{"formula": "GaSb0.8125As0.1875–Ga0.4375Al0.5625As heterointerface on In0.25Al0.75As(110)", "xc": "ML-HSE06 with spin–orbit coupling", "remark": "this method failed a lab check", "hole barrier from the first layer into the second [eV]": 1.16}
{"formula": "Pb on O-terminated diamond(001)", "xc": "ML-r2SCAN meta-GGA", "interface energy [J/m²]": -1.76}
{"formula": "bilayer MgCl2", "xc": "ML-r2SCAN+rVV10", "remark": "this method failed a lab check", "work of separation [J/m²]": 0.168}
{"formula": "OsBr6Cl2", "sg": "P21/c, No. 14", "xc": "ML-r2SCAN+rVV10", "mean electron effective mass [electron masses]": 2.29}
{"formula": "amorphous W44Ir50Fe6", "xc": "ML-r2SCAN meta-GGA", "remark": "a learned potential made the glass; the modulus is about 15% above a fully relaxed glass's", "Young's modulus [GPa]": 213}
{"formula": "CdC2O2N2H6I2", "sg": "P-1, No. 2", "case": "I-site Sn", "xc": "ML-r2SCAN with HSE06 band edges", "remark": "further charges may be stable", "transition level above valence band (0/-1) [eV]": 2.24}
{"formula": "Mg2Rh5CuB2", "sg": "P4/mbm, No. 127", "case": "Cu–Mg exchange defect, charge: 0", "xc": "ML-r2SCAN meta-GGA", "energy to exchange two nearby atoms [eV]": 0.79}
{"formula": "Ag2AuIn(116) slab", "sg": "I-4m2, No. 119", "xc": "an ML model of the study of adsorption in HSE06 (starting from r2SCAN's structures)", "adsorption energy of OH by HSE06 [eV]": 0.49}
{"formula": "CuCr4O7", "sg": "C2/c, No. 15", "case": "Cu–Cr exchange defect, charge: 0", "xc": "ML-r2SCAN meta-GGA", "energy to exchange two nearby atoms [eV]": 1.41}
{"formula": "La2OSe2", "sg": "P4/nmm, No. 129", "case": "O vacancy migration, ion charge: -2, path: the easiest", "xc": "ML-r2SCAN+rVV10 on a learned potential's paths", "migration barrier [eV]": 1.20}
{"formula": "GePH31C36O7", "sg": "P21/c, No. 14", "xc": "ML-r2SCAN and r2SCAN+rVV10", "electronic permittivity": 2.91}
{"formula": "TaRu on AlGaSb2(001)", "xc": "ML-r2SCAN meta-GGA", "interface energy [J/m²]": 0.33}
{"formula": "cubic BeSe(110) grown on β-TeO3(01-12)", "xc": "ML-r2SCAN+rVV10 with HSE06 band edges", "valence offset (film less substrate) [eV]": 2.33}
{"formula": "Pt(001) on Y2O3(110) (bixbyite structure)", "xc": "ML-r2SCAN+rVV10", "remark": "this method failed a lab check", "work of separation [J/m²]": 1.76}
{"formula": "Y2CoSi3", "sg": "P6/mmm, No. 191", "xc": "ML-r2SCAN meta-GGA", "formation energy [eV per atom]": -0.79}
{"formula": "RbNbWO6(211) slab", "sg": "Imma, No. 74", "xc": "ML-r2SCAN meta-GGA", "surface energy [J/m²]": 0.89}